Estimates for ideal, clean interfaces

titanium carbide (001)/scandium(0001) interface by ML-estimated r2SCAN+rVV10 (remark: this method has passed no lab check, and failed one on pairs that react) -> separation work 3.16 J m-2
SrMg(111)/LuIr2(111) stack by ML-estimated r2SCAN+rVV10 -> ideal work of separation (W_sep) 2.76 J m-2
TiIr3(100)/strontium orthotitanate (001) stack by ML-estimated r2SCAN+rVV10 (remark: this method failed a lab check: work of separation) -> ideal work of separation (W_sep) 2.05 J m-2
Zr3Si(110)/tin tungstate (010) stack by ML-estimated r2SCAN+rVV10 (remark: this method failed a lab check: work of separation) -> ideal work of separation (W_sep) 2.41 J m-2
copper(100)/cesium dichloroiodide (11-20) stack by ML-estimated r2SCAN+rVV10 (remark: this method failed a lab check: work of separation) -> ideal work of separation (W_sep) 1.39 J m-2
P-4m2 CdZnTe2(112) [zincblende (110)] on Fm-3m SrS(100) by ML-estimated r2SCAN+rVV10 -> ideal work of separation (W_sep) 0.29 J m-2
anatase-type titanium dioxide (001)/tantalum(110) interface by ML-estimated r2SCAN+rVV10 (remark: this method failed a lab check: a work of adhesion's change between two substrates) -> separation work 2.7 J m-2
Mo3Te4(01-12)/manganese antimonide (10-10) stack by ML-estimated r2SCAN+rVV10 -> ideal work of separation (W_sep) 0.91 J m-2